These calculated values have been blurred a little, so none is exact

Compound & Symmetry & System & Method & Remark & Result \\
\hline
monoclinic HfO2 & - & Lu in place of one Hf atom paired with Ta substituting for Hf & approximate HSE06 & - & binding energy for Lu_Hf(-1) + Ta_Hf(0) → Lu_Hf–Ta_Hf(-1) 0.14 eV \\
4H-SiC & - & Si_C substitution next to a C interstitial & approximate HSE06 & Si_C–C_i(+4) has rearranged away from the named sites; Si_C–C_i(+4) may not be converged & complex binding energy for total charge +4 4.72 eV \\
wurtzite GaN & P63mc & Al on Ga's site next to As on N's site & approximate HSE06 & - & neutral-state association energy 0.03 eV \\